Calculated results with some random noise added

At the approximate HSE06 level, a single Sc atom replacing Hf with Si occupying one Hf site as its nearest neighbour in monoclinic HfO2 [P21/c] (remark: the host may rearrange around Sc_Hf–Si_Hf(+1)) shows a +2/+1 ionization level above the VBM of -0.07 eV.

According to approximate HSE06, a V_Mg vacancy in MgO [Fm-3m] has a E_C − ε(0/-1) of 5.94 eV.

According to approximate HSE06, Be at a site normally held by Ga paired with the Sc_Ga substitutional defect at nearest-neighbour distance in alpha-GaN has a binding energy (attraction positive) for Be_Ga(-1) + Sc_Ga(0) → Be_Ga–Sc_Ga(-1) of -0.23 eV.

According to approximate HSE06, Ge on Si's site next to interstitial F in 4H-SiC has a E(+1/-1) − E_VBM of 0.98 eV.

At the approximate HSE06 level, a nearest-neighbor pair of a silicon atom occupying a zirconium site and carbon in place of one oxygen atom in monoclinic ZrO2 shows a binding energy for C_O(-2) + Si_Zr(0) → C_O–Si_Zr(-2) of 0.95 eV.

At the approximate HSE06 level, a nearest-neighbor pair of nitrogen in place of one oxygen atom and gallium in place of one indium atom in bixbyite In2O3 [Ia-3] shows a transition level above valence band (0/-1) of 2.13 eV.

At the approximate HSE06 level, the nearest-neighbour pair of the Zr_Si substitutional defect and substitutional As on the Si site in α-quartz SiO2 (remark: the host may rearrange around As_Si–Zr_Si(-1)) shows a binding energy (positive if they attract) (Fermi level at the conduction band's bottom) of 0.81 eV.

According to approximate HSE06, the 1NN complex of the Zr-on-Al substitution with the N-on-O substitution in α-Al2O3 has an energy of the 0/-1 transition above the valence band top of 7.21 eV.

At the approximate HSE06 level, Cr_i, q = +1 in zinc-blende GaAs (unpaired electrons: 5) shows an energy barrier for diffusion (excluding formation) (in all three dimensions) of 0.15 eV.

According to approximate HSE06, a complex of the F_O substitutional defect and substitutional Al on the Sc site at nearest-neighbour separation in cubic Sc2O3 has a transition level above valence band (+1/0) of 5.33 eV.

According to approximate HSE06, N at an O site next to Si on the Al site in rhombohedral LaAlO3 [R-3c] (remark: N_O–Si_Al(+5) may not be converged) has a binding energy associated with N_O(+4) + Si_Al(+1) → N_O–Si_Al(+5) of -0.23 eV.

According to approximate r2SCAN, migration of interstitial Ti in GaSb [F-43m] (zinc-blende, charge +1, unpaired electrons: 3) (remark: The search reached its limit of time before it had tried every likely hop, so a lower path is likelier than usual) has a kinetic barrier to long-range diffusion (in all three dimensions) of 1.44 eV.

At the approximate HSE06 level, the Au_Si-P_Si pair in silicon shows a binding energy for Au_Si(0) + P_Si(+1) → Au_Si–P_Si(+1) of 0.63 eV.

According to approximate HSE06, the C_Ge-In_Ge complex in diamond-cubic Ge [Fd-3m] has a binding energy in the neutral charge state of 0.27 eV.

At the approximate HSE06 level, a nearest-neighbor pair of a Ge_La substitution and substitutional Al on the La sublattice in hexagonal La2O3 shows a charge-conserving binding energy for Al_La(0) + Ge_La(+1) → Al_La–Ge_La(+1) of -0.2 eV.

According to approximate HSE06, a nearest-neighbor pair of an O atom occupying a P site and a Mg_Ga substitution in zinc-blende GaP has a binding energy (positive if they attract) (Mg_Ga(-1) + O_P(0) → Mg_Ga–O_P(-1)) of 1.18 eV.

At the approximate HSE06 level, the 0 state of W(i) in zinc-blende ZnS (remark: The program warned of excitonic_instability at the lowest form or on the highest hop, so an electronic state may not be the lowest; At the highest saddle the closed shell isn't the lowest electronic state; If the spin changes on the way, to 4 unpaired electrons, the barrier in r2SCAN could be as low as 0.61 eV; If the spin changes on the way, to 4 unpaired electrons, the barrier in HSE06 could be as low as 0.64 eV; If the spin changes on the way, to 2 unpaired electrons, the barrier in r2SCAN in the smaller cell could be as low as 0.98 eV) shows a long-range migration barrier (in all three dimensions) of 1.64 eV.

According to approximate r2SCAN, Ge(i) carrying total charge +2 in ZnO (wurtzite) (remark: In r2SCAN a form with the displaced host atom further from the guest, or the host further rearranged, lies up to 0.3 eV below the lowest compact form) has a migration energy (within the (0 0 1) plane) of 0.89 eV.

At the approximate HSE06 level, the +1 state of N_int in zinc-blende CdTe (unpaired electrons: 2) shows a migration enthalpy (in all three dimensions) of 1.22 eV.

At the approximate HSE06 level, a single Sc atom replacing Hf in the first coordination shell of Sr occupying one Hf site in HfZrO4 [Pc] (an ordered alloy) (remark: the host may rearrange around Sc_Hf–Sr_Hf(+2); the host may rearrange around Sc_Hf–Sr_Hf(+1)) shows a +2/+1 thermodynamic level (from VBM) of 0.98 eV.

At the approximate HSE06 level, mobile interstitial He [0] in SnO2 (rutile) shows a hopping barrier for long-range diffusion (along [0 0 1]) of 0.29 eV.

At the approximate HSE06 level, La on Ca's site in fluorite CaF2 (remark: the host may rearrange around La_Ca(-1); the host may rearrange around La_Ca(-2); some electrons of La_Ca(-2) may be the host's own; a lower state of La_Ca(-2) may be missing) shows a -1/-2 thermodynamic level below the CBM of -0.2 eV.

At the approximate HSE06 level, a missing Ga atom in β-Ga2O3 [C2/m] (remark: v_Ga(+2) can rearrange into a lower defect; the host may rearrange around v_Ga(+2); v_Ga(+1) can rearrange into a lower defect; the host may rearrange around v_Ga(+1); v_Ga can rearrange into a lower defect) shows a position of the +2/+1 level above the VBM of -0.01 eV.

At the approximate HSE06 level, In on Sn's site next to In on Sn's site in litharge-type SnO shows a binding energy with pair and constituents neutral of 0.65 eV.

According to approximate HSE06, the Mg_Zn substitutional defect paired with a single Sn atom replacing Ga at nearest-neighbour distance in InGaZnO4 [P2/m] (an ordered alloy) has a pair binding energy for a Fermi level at mid-gap of 0.24 eV.

At the approximate HSE06 level, the nearest-neighbour pair of one Nb atom in place of a host W atom and one N atom in place of a host S atom in 2H-WS2 shows a binding energy (positive if they attract) (between neutral defects) of 0.26 eV.

At the approximate HSE06 level, the V_Si-O_i pair in zinc-blende SiGe [F-43m] (an ordered alloy) (remark: v_Si–O_i(0) can rearrange into a lower defect; v_Si–O_i(-1) can rearrange into a lower defect) shows a 0/-1 ionization level above the VBM of 0.28 eV.